## Zn0.1875Cd0.8125Se/In0.375Ga0.625As on AlAs0.8125Sb0.1875(001)
ML-HSE06 with spin–orbit coupling results
remark: this method failed a lab check
E_v(Zn0.1875Cd0.8125Se) - E_v(In0.375Ga0.625As): -0.8 eV

## interface of In0.75Al0.25As0.1875P0.8125 with InP, pseudomorphic on Ge(110)
ML-HSE06 with spin–orbit coupling results
remark: this method failed a lab check
E_v(In0.75Al0.25As0.1875P0.8125) - E_v(InP): -0.1 eV